# A fitted model's guesses for real and hypothetical materials

At the ML-r2SCAN and HSE06 level, CuCa2V2O8 (copper calcium vanadium oxide) [P2_1/c] shows a static dielectric constant ε0 of 11.
According to ML-r2SCAN+U and HSE06, BaGa2O3S [Imm2] has a static dielectric constant ε0 of 11.
At the ML-r2SCAN and HSE06 level, Mg2In3CrSe8 (magnesium indium chromium selenide) [R-3m] shows a static dielectric constant ε0 of 12.
According to ML-r2SCAN, ordered PtSe0.25S0.75 [I-42m] has a static dielectric constant ε0 of 15.
At the ML-r2SCANh level, SrTi2SnO6 [Amm2] shows a static dielectric constant ε0 of 22.
According to ML-r2SCAN+U and HSE06, ErAlO3 [Pnma] has a static dielectric constant ε0 of 16.
According to ML-r2SCAN, B2O6Sr2Zn [R-3m] has a static dielectric constant ε0 of 13.
At the ML-r2SCAN level, HHf2O23RbS2Sn6 [C2] shows a static dielectric constant ε0 of 10.
According to ML-r2SCAN+U and HSE06, AgCrF6 (silver chromium fluoride) [Cmcm] has a static dielectric constant ε0 of 6.5.
At the ML-r2SCAN level, SrMo2O4(VO4)2 [P21/c] shows a static dielectric constant ε0 of 17.
According to ML-HSE06, Fe2Zr3Nb2O12 (iron zirconium niobium oxide) [P-1] has a static dielectric constant ε0 of 25.
According to ML-r2SCAN, CaTb2Se4 (calcium terbium selenide) [P2/m] has a static dielectric constant ε0 of 14.
At the ML-r2SCAN+U and PBEsol+U level, CoY2O4 (cobalt yttrium oxide) [P4_2/m] shows a static dielectric constant ε0 of 16.
At the ML-PBEsol+U level, Ba2CuO3 (barium copper oxide) [Immm] shows a static dielectric constant ε0 of 19.
At the ML-HSEsol level, HgCN2 [Pm] shows a static dielectric constant ε0 of 9.
At the ML-r2SCAN and r2SCAN+rVV10 level, HfZrO4 [C2/m] shows a static dielectric constant ε0 of 14.